Values estimated by a neural network for real and hypothetical materials

Q: What does ML-DFT-r2SCAN give for the (112) surface of PbGeO4 (I-4)?
A: The IP is 8.02 eV.